| formula | space group | system | functional | remark | result |
|---|---|---|---|---|---|
| AlGaSb (Al content 31.25%)/AlAsSb (Sb content 87.5%) interface (substrate: InAs(001)) | - | - | ML-HSE06+SOC | this method failed a lab check | conduction band lineup (second layer measured from the first layer) 0.11 eV |
| Ag2MgGeO4 | P1 | - | ML-r²SCAN+rVV10 | - | modulus of rigidity (G) 18.1 GPa |
| Ga5As3P2 | Imm2 | - | ML-r²SCAN+rVV10 | - | modulus of rigidity (G) 52 GPa |
| (10$\bar{1}$) In$_2$Li$_{15}$Cu$_2$Nb surface | Pm | - | ML-r²SCAN | - | surface formation energy 0.61 J/m2 |
| Ta6Co16Ge7 | Fm-3m | - | ML-r²SCAN | - | plasma frequency ω$_p$ 1.52 eV |
| magnesium silicon titanium oxide glass (Si/(Mg+Si+Ti) = 0.36, Ti/(Mg+Si+Ti) = 0.15) | - | - | an ML model of a learned potential | - | density ρ 2.89 g/cm3 |
| β-(Al$_{0.75}$In$_{0.25}$)$_2$O$_3$/β-AlIn$_{0.25}$Ga$_{0.75}$O$_3$ interface (substrate: β-Al$_{0.75}$In$_{0.5}$Ga$_{0.75}$O$_3$(001)) | - | - | an ML model of a dielectric-dependent hybrid+SOC | this method failed a lab check | valence band lineup (first layer measured from the second layer) -0.17 eV |
| Te-Sb-P-As glass (32 at.% Sb, 17 at.% P and 7 at.% As, balance Te) | - | - | ML-r²SCAN+rVV10 | a learned potential made the glass | E 23.6 GPa |
| film of ZrGa on ZnO(0001) | - | - | ML-r²SCAN | - | interface energy E$_{int}$ -3.68 J/m2 |
| SiO$_2$(100) (P4$_1$2$_1$2)/cubic LaAlO$_3$(110) heterointerface | - | - | ML-r²SCAN+rVV10 with HSE06 band edges | - | valence band lineup (film measured from the substrate) -1.44 eV |
| VTmLa$_7$Ge$_2$S$_{17}$ | P$\bar{3}$ | temperature: 300 K | ML-r²SCAN+rVV10 | - | κ$_L$ (isotopically pure) 1.63 W m-1 K-1 |
| Cr2RhIr | Pmm2 | - | ML-r²SCAN | - | modulus of rigidity (G) 113 GPa |
| Se-Sb-Ge glass (35 at.% Sb and 10 at.% Ge, balance Se) | - | - | an ML model of a learned potential | - | density ρ 5.04 g/cm3 |
| YAl8Si6Mo3 | F222 | - | ML-PBEsol | - | intrinsic resistivity at 300 K 56 μΩ·cm |
| (113) Bi$_9$Ag$_3$ZnTe$_3$O$_{24}$ surface | P2/m | from the bulk band edges | ML-HSE06 | - | ionization potential 5.74 eV |
| Im-3m Nb(100) on Fm-3m Cs2SnCl6(100) | - | - | ML-r²SCAN+rVV10 with HSE06 band edges | this method failed a lab check | electron barrier height 0.65 eV |